Neural-network predictions for known or invented materials (not first-principles results).

We ran ML-r2SCAN on monoclinic Ba₂N₃P (space group #15) (remark: without LO-TO splitting) and found that its highest zone-center phonon frequency is 1036 cm-1. When triclinic Cl₁₂K₃LaRb₂SbTl (space group #1) is calculated with ML-r²SCAN+rVV10 (remark: without LO-TO splitting), the highest zone-center phonon frequency is 267 cm-1. When trigonal As₃RbSe₂ (space group #164) is calculated with ML-r²SCAN+rVV10 (remark: without LO-TO splitting), the highest zone-center phonon frequency is 286 cm-1. When trigonal BaMnO₈P₂ (space group #147) is calculated with ML-r²SCAN+U (remark: without LO-TO splitting), the highest zone-center phonon frequency is 1153 cm-1.